# A fitted model's guesses for real and hypothetical materials

ML-r²SCAN run on trigonal Zr2CSb2 (P-3m1) finished: estimated band gap = 0.0 eV
ML-r2SCAN on a learned potential's paths run on orthorhombic GeRu3O8 (Immm), oxygen vacancy diffusion, path: the easiest finished: migration energy ΔEm = 1.7 eV
ML-r²SCAN run on Re3Sr on amorphous ZrO2 (remark: a learned potential made the glass; this method failed a lab check) finished: metal gate effective work function = 3.5 eV
ML-r2SCAN+rVV10 run on NbN (110)/Nb (110) interface (remark: this method failed a lab check) finished: interfacial cleavage energy = 4.2 J/m^2
ML-PBEsol run on hexagonal hafnium diboride (P6/mmm) finished: intrinsic resistivity at 300 K = 5 micro-ohm cm
ML-r²SCAN run on cubic MgPbRb2F6 (Fm-3m), (110) surface finished: VBM depth below vacuum = 6.9 eV
ML-HSE06 run on Ba2V2O7 (Pmmn) finished: ε∞ = 3.4
ML-r²SCAN run on a-Ge31Te51Se18 (remark: a learned potential made the glass) finished: ε(0) = 20
ML-G0W0 with spin-orbit coupling run on orthorhombic ordered Mg0.5Cd0.5S (P2_12_12_1) finished: estimated band gap = 3.8 eV
ML-r2SCAN+rVV10 run on double-layer Ni(OH)2 (remark: this method failed a lab check) finished: reversible work of separation per unit interface area = 0.64 J/m^2
ML-r²SCAN run on Ba6Ga3Co2Si4 (C2/m) finished: intrinsic resistivity at 300 K = 132 micro-ohm cm
ML-r²SCAN run on orthorhombic AuNi16V14Nb9Ta7 (Amm2) finished: estimated band gap = 0.0 eV
ML-r2SCAN+rVV10 with HSE06 band edges run on LaGaO3 (010)/RuAl (110) interface finished: φBn = 2.5 eV
ML-HSE06 run on monoclinic Zn6Be21Te2S28 (C2) finished: ε∞ = 5.4
ML-r2SCAN+rVV10 run on cubic antiperovskite Li3OI finished: heat of formation = -1.7 eV atom⁻¹
ML-r2SCAN+U run on Be3Te4Hf3O12S (P-43n) finished: effective mass of holes = 4 m_0